Estimates for ideal, clean interfaces

- Pm-3m ScAl3 (100) on top of Fm-3m HfO2 (111): ML-r2SCAN+rVV10 (remark: this method failed a lab check: work of separation) interfacial work of separation 1.14 J/m²
- Re (0001)/matlockite-structured LaOBr (001): ML-r2SCAN+rVV10 (remark: this method failed a lab check: a work of adhesion's change between two substrates) interfacial work of separation 0.52 J/m²
- I4/m Nb5Te4 (100) on top of P4/mbm Hf3Si2 (110): ML-r2SCAN+rVV10 interfacial work of separation 2.72 J/m²
- I-42d CuAlTe2 (110) on top of F-43m BN (110): ML-r2SCAN+rVV10 interfacial work of separation 0.33 J/m²
- P63/mmc Ho (0001) on top of R-3m B6As (10-11): ML-r2SCAN+rVV10 (remark: this method failed a lab check: work of separation) interfacial work of separation 3.93 J/m²
- I4/m Zr5Te4 (110) on top of F-43m ZnSe (110): ML-r2SCAN+rVV10 (remark: this method failed a lab check: work of separation) interfacial work of separation 0.54 J/m²
- P-4m2 Si3Ge (210) [diamond structure (310)] on top of R-3m CsICl2 (12-32): ML-r2SCAN+rVV10 interfacial work of separation 0.78 J/m²
- NiAl (110)/SnO2-terminated cubic perovskite-structured BaSnO3 (001): ML-r2SCAN+rVV10 (remark: this method failed a lab check: a work of adhesion's change between two substrates) interfacial work of separation 2.23 J/m²
- Cd (0001)/VSi-terminated A15-structured V3Si (001): ML-r2SCAN+rVV10 (remark: this method has passed no lab check, and failed one on pairs that react) interfacial work of separation 2.07 J/m²
- Pnma LaCrO3 (110) on top of R-3m Sr3V2O8 (0001): ML-r2SCAN+rVV10 interfacial work of separation 1.37 J/m²
- Cu (001)/C40-structured NbSi2 (0001): ML-r2SCAN+rVV10 (remark: this method has passed no lab check, and failed one on pairs that react) interfacial work of separation 3.57 J/m²
- I-42d CdSnP2 (100) on top of I4/mmm SnF4 (001): ML-r2SCAN+rVV10 interfacial work of separation 0.38 J/m²
- I4/mmm TiGa3 (001) on top of Pm-3n W (100): ML-r2SCAN+rVV10 interfacial work of separation 4.64 J/m²
- Cmcm TiSi2 (001) on top of I4/mcm Mo2B (101): ML-r2SCAN+rVV10 interfacial work of separation 3.95 J/m²
- R-3m Ba2NF(01-12) on C2/m As2Te3(100): ML-r2SCAN+rVV10 interfacial work of separation 0.83 J/m²
- F-43m BN (110) on top of P-3m1 ZrS2 (0001): ML-r2SCAN+rVV10 interfacial work of separation 0.3 J/m²